Values estimated by a neural network:

According to ML-r2SCAN, the Cu(O) alloy at 500 K has a Gibbs energy of GB segregation of -0.87 eV.
At the ML-r2SCAN level, the Rh(Ni) alloy at 800 K shows a Gibbs energy of GB segregation of -0.21 eV.
At the ML-r2SCAN level, the Cu(Br) alloy at 550 K shows a Gibbs energy of GB segregation of -1.14 eV.
According to ML-r2SCAN, O-doped hcp-Co at 600 K has a Gibbs energy of GB segregation of -0.89 eV.
At the ML-r2SCAN level, Nb-doped hcp-Co at 800 K shows a Gibbs energy of GB segregation of -0.48 eV.
At the ML-r2SCAN level, the Ti(Tc) alloy at 650 K shows a Gibbs energy of GB segregation of -0.44 eV.
According to ML-r2SCAN, Zr in Ru at 600 K has a Gibbs energy of GB segregation of -0.64 eV.
According to ML-r2SCAN, the Al(Ru) alloy at 900 K has a Gibbs energy of GB segregation of -0.47 eV.
At the ML-r2SCAN level, the Ti(Cd) alloy at 600 K shows a Gibbs energy of GB segregation of -0.26 eV.
At the ML-r2SCAN level, the Al(Rh) alloy at 450 K shows a Gibbs energy of GB segregation of -0.52 eV.
According to ML-r2SCAN, the Ta(V) alloy at 550 K has a Gibbs energy of GB segregation of -0.36 eV.
At the ML-r2SCAN level, the Au(As) alloy at 800 K shows a Gibbs energy of GB segregation of -0.38 eV.
At the ML-r2SCAN level, the Au(Tc) alloy at 400 K shows a Gibbs energy of GB segregation of -0.12 eV.
According to ML-r2SCAN, the Ag(Ga) alloy at 550 K has a Gibbs energy of GB segregation of -0.19 eV.
At the ML-r2SCAN level, the Mo(Sr) alloy at 750 K shows a Gibbs energy of GB segregation of -2.22 eV.
At the ML-r2SCAN level, the Ag(Tc) alloy at 400 K shows a Gibbs energy of GB segregation of -0.04 eV.
At the ML-r2SCAN level, Co in Ru at 600 K shows a Gibbs energy of GB segregation of -0.33 eV.
According to ML-r2SCAN, the Al(Ca) alloy at 850 K has a Gibbs energy of GB segregation of -1.06 eV.
According to ML-r2SCAN, Tc in Mo at 500 K has a Gibbs energy of GB segregation of -0.40 eV.
According to ML-r2SCAN, the Al(H) alloy at 400 K has a Gibbs energy of GB segregation of -0.23 eV.
According to ML-r2SCAN, the Cu(Rh) alloy at 500 K has a Gibbs energy of GB segregation of -0.13 eV.
At the ML-r2SCAN level, the W(S) alloy at 600 K shows a Gibbs energy of GB segregation of -2.93 eV.
At the ML-r2SCAN level, Br in Pt at 550 K shows a Gibbs energy of GB segregation of -1.01 eV.
According to ML-r2SCAN, Be in hcp Co at 650 K has a Gibbs energy of GB segregation of -0.28 eV.